Output of a DFT surrogate for possibly hypothetical materials (not simulated directly)

Fr2NaF4 (Cmce)
functional: ML-HSE06
predicted band gap with spin-orbit coupling: 1.3 eV

orthorhombic Cu₃Sr₂ (P2₁2₁2)
functional: ML-r2SCAN
predicted band gap with spin-orbit coupling: 0.0 eV

Ca2PdAg3Sn4 (P-4m2)
functional: ML-r2SCAN
predicted band gap with spin-orbit coupling: 0.0 eV

Zr24Ga15O60(AsO4) (R3m)
functional: ML-HSE06
predicted band gap with spin-orbit coupling: 2.3 eV